ML estimates for possibly hypothetical materials:

ML-r²SCAN with HSE06 band edges run on NiSb2O4 (P42/mbc), O vacancy (remark: further charges may be stable) finished: (+1/0) thermodynamic transition level above the valence band edge = 1.6 eV
ML-r²SCAN+rVV10 run on glassy ZrTaBiSiOx (Zr:Ta:Bi:Si = 35:34:25:6) (remark: a learned potential made the glass) finished: modulus of elasticity = 89 GPa
ML-r²SCAN run on TiMnSi₂Ge₂ (No. 140), neutral Si monovacancy (VSi), Si-rich regime finished: formation energy = 1.3 eV
ML-r²SCAN run on Sr₆Mg₄Ga₉Pd (No. 12) finished: bulk modulus B0 = 42 GPa
ML-r²SCAN run on KLi₃Sn₂Rh₂F₁₆ (No. 65) finished: effective mass of holes = 15 m_e
ML-r²SCAN run on WGeNi₂ (No. 139), (101) surface finished: work function Φ = 4.9 eV
ML-RPBE run on Fe₅RuAl₆ (No. 10), (011) surface finished: hydrogen adsorption energy calculated with the RPBE functional = -0.5 eV
ML-r²SCAN run on Ba₆ZnAg₂PbO₁₀ (No. 2) finished: effective mass of holes = 2.5 m_e